| compound | space group | case | method | result |
|---|---|---|---|---|
| MnGeSb | F-43m | - | ML-r²SCAN | cohesive energy with spin-orbit coupling 3.07 eV/atom |
| La<sub>3</sub>Ga<sub>3</sub>Fe<sub>2</sub>SnO<sub>14</sub> | P321 | - | ML-r²SCAN | hole mass (in the ab plane) 10.0 m_e |
| Cs3(HSeO4)(SeO4) | P21/m | - | ML-r²SCAN | r2SCAN gap without the coupling 4.73 eV |
| Sr3SnBr8 | C222 | - | ML-r2SCAN+rVV10 | electron mass (along c) 1.13 m_e |
| trigonal MgCl<sub>2</sub>(0001) with a tetragonal VNi<sub>3</sub>(001) overlayer, lattice match 2 | - | - | ML-r2SCAN+rVV10 | interface dipole 1.39 eV |
| thiospinel NiRh<sub>2</sub>S<sub>4</sub> | - | - | ML-r²SCAN | cohesive energy 4.49 eV/atom |
| sodium mercury sulfide Na<sub>2</sub>Hg<sub>3</sub>S<sub>4</sub> | Pbca | - | ML-r²SCAN | electron mass (along c) 0.32 m_e |
| tetragonal Na<sub>2</sub>HgO<sub>2</sub>(001) with a monoclinic Ni<sub>3</sub>Sn<sub>4</sub>(001) overlayer | - | - | ML-r2SCAN+rVV10 | interface dipole 1.84 eV |
| cubic InAs(110) with a tetragonal LaCuOSe(102) overlayer | - | - | ML-r2SCAN+rVV10 | shortest distance across 2.24 Å |
| Mg<sub>2</sub>Pd<sub>2</sub>AsP | P-6m2 | - | ML-r²SCAN | lowest plasma frequency 3.87 eV |
| NiPd8Ag2 | C2/m | - | ML-r²SCAN | reflectance (450 nm) 61.0 % |
| barium strontium calcium oxide Ba<sub>9</sub>SrCa<sub>2</sub>O<sub>12</sub> | Pm-3m | - | ML-r2SCANh | predicted band gap with spin-orbit coupling 3.11 eV |
| I4/mmm Sr2TiO4(001) on P63mc CdS(11-20) | - | - | ML-r2SCAN+rVV10 with HSE06 band edges | conduction offset (film less substrate) 0.67 eV |
| HoTi5Ga4Ir4Au | I-4m2 | - | ML-r²SCAN | reflectance (450 nm) 50.7 % |
| Tb<sub>2</sub>O<sub>2</sub>Se | P-3m1 | - | ML-r²SCAN | elastic constant (C12) 85 GPa |
| Ba2ZnN | P2/m | neutral N vacancy | ML-r²SCAN | change of the net moment by a vacancy -0.001 μB |
| Ra2LaPuO6 | Fm-3m | - | ML-r2SCAN shifted to the HSE06 gap | onset of direct absorption at 1 per μm 3.90 eV |
| yttrium iridium titanium boride Y<sub>3</sub>Ir<sub>2</sub>TiB<sub>3</sub> | P-62m | - | ML-r²SCAN | permittivity at 633 nm (ε1) 2.3 |
| Ca<sub>7</sub>Cl<sub>2</sub>F<sub>12</sub> | P-6 | - | ML-r2SCAN shifted to the HSE06 gap | efficiency of an ideal solar cell 0.5 μm thick by direct absorption 0.0 % |
| intermetallic Al<sub>3</sub>AgZn<sub>4</sub> | Pmmm | - | ML-r²SCAN | volume 15.4 Å³/atom |
| potassium thallium iron fluoride K<sub>2</sub>TlFeF<sub>6</sub> | P-1 | - | ML-r2SCAN+U | vibrational free energy (200 K) 7.0 meV/atom |
| La3Al2RhO9 | P-3m1 | - | ML-r2SCAN shifted to the HSE06 gap | refractive index at 589 nm (along c) 2.18 |
| Rb<sub>5</sub>IO<sub>6</sub> | C2/m | - | ML-r²SCAN | cohesive energy 3.11 eV/atom |
| Rb4GeS4 | P42/nmc | - | ML-r2SCAN+rVV10 | cohesive energy with spin-orbit coupling 3.38 eV/atom |